Estimated by a model fitted to DFT

Q: What does ML-r²SCAN+rVV10 give for R-3c Cr2O3(0001) on Cmc21 Si2N2O(010)?
A: The interface separation energy is 2.63 J/m2.

Q: What does ML-r²SCAN+rVV10 give for Ti(0001) on HfO2(101) (tetragonal zirconia structure) (remark: this method failed a lab check: a work of adhesion's change between two substrates)?
A: The work of interfacial separation per unit area is 2.73 J/m2.

Task: estimate the ML-r²SCAN+rVV10 result for Sr₃SiO(010) with a trigonal GeO₂(011̄1) overlayer.
Answer: interface separation energy 3.01 J/m2

Task: estimate the ML-r²SCAN+rVV10 result for CdCN₂(011̄2) with a Bi₂Ru₂O₇(110) overlayer (remark: this method failed a lab check: work of separation).
Answer: interface separation energy 1.31 J/m2

Task: estimate the ML-r²SCAN+rVV10 result for Pbcn Mo2C(010) on Fd-3m Ge(111) (remark: this method failed a lab check: work of separation).
Answer: interface separation energy 2.84 J/m2

Task: estimate the ML-r²SCAN+rVV10 result for wurtzite CuI(101̄0) with a WN(101̄0) overlayer (remark: this method failed a lab check: work of separation).
Answer: interface separation energy 0.69 J/m2

Task: estimate the ML-r²SCAN+rVV10 result for MoSe₂(0001) with a PtIn₂(111) overlayer (remark: this method failed a lab check: work of separation).
Answer: interface separation energy 0.49 J/m2

Task: estimate the ML-r²SCAN+rVV10 result for MoN(112̄0) with a WN(0001) overlayer.
Answer: interface separation energy 5.05 J/m2

Task: estimate the ML-r²SCAN+rVV10 result for TiNiSn(110) with a BeTe(110) overlayer.
Answer: interface separation energy 2.1 J/m2

Q: What does ML-r²SCAN+rVV10 give for a Pb(111)/HfGeO₄(001) stack (remark: this method failed a lab check: a work of adhesion's change between two substrates)?
A: The work of interfacial separation per unit area is 0.47 J/m2.

Q: What does ML-r²SCAN+rVV10 give for P63/mcm Ti5Si3(10-10) on Fm-3m SrF2(110) (remark: this method failed a lab check: work of separation)?
A: The interface separation energy is 1.42 J/m2.

Q: What does ML-r²SCAN+rVV10 give for LaPb₃(100) with a Hf(101̄0) overlayer?
A: The interface separation energy is 2.27 J/m2.

Task: estimate the ML-r²SCAN+rVV10 result for Ru(0001) with a HoRh(110) overlayer.
Answer: interface separation energy 3.8 J/m2

Q: What does ML-r²SCAN+rVV10 give for an Al(001)/PbF₂(111) stack (remark: this method failed a lab check: a work of adhesion's change between two substrates)?
A: The work of interfacial separation per unit area is 0.95 J/m2.

Task: estimate the ML-r²SCAN+rVV10 result for P63/mmc Pt2B(0001) on I-42d CuGaS2(110) (remark: this method failed a lab check: work of separation).
Answer: interface separation energy 1.58 J/m2

Q: What does ML-r²SCAN+rVV10 give for Nb₃Si₂(111) with an Ag₂F(011̄1) overlayer?
A: The interface separation energy is 2.61 J/m2.

Q: What does ML-r²SCAN+rVV10 give for LaZn₅(101̄0) with a ScSi(111) overlayer?
A: The interface separation energy is 2.08 J/m2.

Task: estimate the ML-r²SCAN+rVV10 result for La(001) on KCl(001) (rock salt structure) (remark: this method failed a lab check: a work of adhesion's change between two substrates).
Answer: work of interfacial separation per unit area 0.37 J/m2

Task: estimate the ML-r²SCAN+rVV10 result for Fm-3m LuS(100) on I41/amd YSi2(001).
Answer: interface separation energy 1.87 J/m2

Task: estimate the ML-r²SCAN+rVV10 result for cubic CuI(100) with a KSmS₂(101̄4) overlayer.
Answer: interface separation energy 0.6 J/m2

Q: What does ML-r²SCAN+rVV10 give for an Al₃Sc(111)/Si-terminated V₃Si(111) stack (remark: this method has passed no lab check, and failed one on pairs that react)?
A: The work of interfacial separation per unit area is 2.88 J/m2.

Q: What does ML-r²SCAN+rVV10 give for I4/mcm CoSn2(100) on Pm-3m VRh3(110)?
A: The interface separation energy is 4.31 J/m2.

Q: What does ML-r²SCAN+rVV10 give for Nb₂O₅(001) with a NbTe₄(110) overlayer (remark: this method failed a lab check: work of separation)?
A: The interface separation energy is 0.28 J/m2.

Task: estimate the ML-r²SCAN+rVV10 result for BaMoO₄(001) with a Sr₃Sn₂O₇(100) overlayer.
Answer: interface separation energy 0.85 J/m2